Estimates, from a fitted model

Columns: ML-estimated volume per atom [Å^3]; ML-estimated highest zone-center phonon frequency [cm-1]; ML-estimated formation enthalpy per atom [eV/atom]; ML-estimated thermal conductivity [W/(cm K)]
Sb₂C₁₂Se₂F₂₁ | 14.69 1500 -1.2 0.0116
cesium sodium rhodium fluoride (Cs₂NaRhF₆) | 16.86 540 -2.6 0.0109
F₆PtSr | 14.33 620 -2.5 0.0112
C₁₈H₄Ca₁₂Sn | 15.11 2500 -0.28 0.0442
ZnC₂N₂O₂ (C2/c, No. 15) | 13.09 2100 -0.62 0.0264
LiRhI4O12 | 14.13 840 -0.58 0.0139
LaPdSb₁.₉Al₀.₁ | 25.1 200 -1.0 0.076
La₂₁Cr₈Sb₇C₁₂ | 23.1 570 -0.66 0.0145